# Output of a DFT surrogate for materials that may not exist (not first-principles results)

[ML-hybrid DFT (HSE06)] LiRuO₃ (21-34) surface (R-3), from the bulk band edges: ionization energy = 7.43 eV
[ML-hybrid DFT (HSE06)] Cu₃(PO₄)₂ (copper(II) phosphate) (P2₁/c), (101) slab, from the bulk band edges: ionization energy = 8.15 eV
[ML-DD-RSH-CAM] ZrSe₃ (zirconium triselenide) (P2₁/m), nitrogen substitutional on selenium (remark: further charges may be stable): transition level above valence band (0/-1) = 0.52 eV
[ML-DD-RSH-CAM] Sn₃BN₅ (Pbam), nitrogen self-interstitial (remark: further charges may be stable): transition level above valence band (0/-1) = 2.05 eV
[ML-DFT (r2SCAN)] amorphous SiO₂/HfO₂ interface modified by an oxide layer of 75 at.% V and 25 at.% Sr on a cation basis (remark: a learned potential made the glass; this method failed a lab check; the HfO2 is largely crystalline): threshold shift = -0.470 V
[ML-r²SCAN+U] YPaO₄ (Pbcn): mean electron mass = 10.7 m_e
[ML-DFT (r2SCAN)] Zr₇Nb₆As₁₅ (C2/m): shear modulus = 71 GPa
[ML-r²SCAN with HSE06 band edges] AlGaN₂(10-10) covered by platinum dialuminide (remark: this method failed a lab check): electron barrier = 1.92 eV
[ML-r²SCAN+rVV10] AgScS₂ (C2/m): hole mass = 0.63 m_e
[ML-r²SCAN+rVV10] BaIrAuSb₂ (P4/nmm): shear modulus = 34.2 GPa
[ML-DFT (r2SCAN)] SrLi2PtTi (P4/nmm): predicted band gap = 0.00 eV
[ML-DFT (r2SCAN)] ScCu on InGaP2(001): interface energy = -1.40 J/m²
[ML-r²SCAN+rVV10] LaZn3As3 (P63/m): hole mass = 0.34 m_e
[ML-hybrid DFT (HSE06)] CaNb₂O₆ (calcium metaniobate) (Fm-3m): predicted band gap = 2.68 eV
[ML-DFT (r2SCAN)] NiAl (Pm-3m), Al and Ni on each other's sites, charge: 0: energy to exchange two nearby atoms = 2.28 eV
[ML-r²SCAN+rVV10] NbTe₂ (niobium ditelluride) (P6₃/mmc), (20-21) slab: work function = 5.03 eV